Estimated by a model fitted to DFT

With ML-r2SCAN+rVV10, we obtain for tetragonal PdHg (110) grown on fcc Pt (100) a work of separation per unit area of 3 J/m^2.
Calculations on face-centered cubic Ag (110) grown on rock-salt ThP (100) with ML-r2SCAN+rVV10 yield a work of separation per unit area of 1.8 J/m^2.